Q: What does ML-r2SCAN give for Pt3Bi on top of Al2O3, with 4.5 O/nm² at the interface (remark: a learned potential made the glass; this method failed a lab check)?
A: The effective work function of the metal on the dielectric is 5.52 eV.

Task: estimate the ML-r2SCAN result for crystalline PdZn on top of SiO2 (remark: a learned potential made the glass; this method failed a lab check).
Answer: effective work function of the metal on the dielectric 4.40 eV

Q: What does ML-r2SCAN give for IrNi on top of SiO2 (remark: a learned potential made the glass; this method failed a lab check)?
A: The effective work function of the metal on the dielectric is 4.57 eV.

Q: What does ML-r2SCAN give for crystalline Mo3Ti on top of HfSiO4 (remark: a learned potential made the glass; this method failed a lab check)?
A: The effective work function of the metal on the dielectric is 4.19 eV.

Task: estimate the ML-r2SCAN result for Cu3Be on top of HfO2 (remark: a learned potential made the glass; this method failed a lab check).
Answer: effective work function of the metal on the dielectric 3.88 eV

Task: estimate the ML-r2SCAN result for crystalline Ta3ZrN4 on top of ZrO2, with 7 O/nm² at the interface (remark: a learned potential made the glass; this method failed a lab check).
Answer: effective work function of the metal on the dielectric 4.45 eV

Task: estimate the ML-r2SCAN result for Mn3Pd on top of HfO2 (remark: a learned potential made the glass; this method failed a lab check).
Answer: effective work function of the metal on the dielectric 4.24 eV

Task: estimate the ML-r2SCAN result for MoCr on amorphous SiO2 (remark: a learned potential made the glass; this method failed a lab check).
Answer: effective work function of the metal on the dielectric 3.99 eV

Task: estimate the ML-r2SCAN result for crystalline Mg3TiN4 on amorphous Al2O3 (remark: a learned potential made the glass; this method failed a lab check).
Answer: effective work function of the metal on the dielectric 3.66 eV

Task: estimate the ML-r2SCAN result for BeY on top of HfO2, with 2 O/nm² at the interface (remark: a learned potential made the glass; this method failed a lab check).
Answer: effective work function of the metal on the dielectric 3.33 eV

Q: What does ML-r2SCAN give for ZnSi on top of ZrO2 (remark: a learned potential made the glass; this method failed a lab check)?
A: The effective work function of the metal on the dielectric is 3.92 eV.

Q: What does ML-r2SCAN give for AuPt on top of Al2O3 (remark: a learned potential made the glass; this method failed a lab check)?
A: The effective work function of the metal on the dielectric is 5.21 eV.

Task: estimate the ML-r2SCAN result for SnPt on top of HfO2 (remark: a learned potential made the glass; this method failed a lab check).
Answer: effective work function of the metal on the dielectric 4.43 eV

Task: estimate the ML-r2SCAN result for Cr3Mo on top of Al2O3 (remark: a learned potential made the glass; this method failed a lab check).
Answer: effective work function of the metal on the dielectric 4.03 eV

Task: estimate the ML-r2SCAN result for crystalline HfW on amorphous HfO2 with 7 O/nm² between them (remark: a learned potential made the glass; this method failed a lab check).
Answer: effective work function of the metal on the dielectric 3.75 eV

Task: estimate the ML-r2SCAN result for CY on top of ZrO2 (remark: a learned potential made the glass; this method failed a lab check).
Answer: effective work function of the metal on the dielectric 3.57 eV